Surrogate-model predictions

| Compound | Functional | Remark | Ideal work of separation [J m-2] |
|---|---|---|---|
| Au (110) [Fm-3m]/NiBr2 (0001) [R-3m] stack | estimated r2SCAN+rVV10 | this method failed a lab check: work of separation | 0.47 |